Values estimated by a neural network for materials that may not exist:

Task: estimate the ML-r2SCAN result for a (10-11) slab of AlGaAg8Au10 (space group P3_121, no. 152).
Answer: WF 4.64 eV

Task: estimate the ML-r2SCAN result for a (100) slab of Y3Co2Cu (space group P4/mmm, no. 123).
Answer: WF 3.56 eV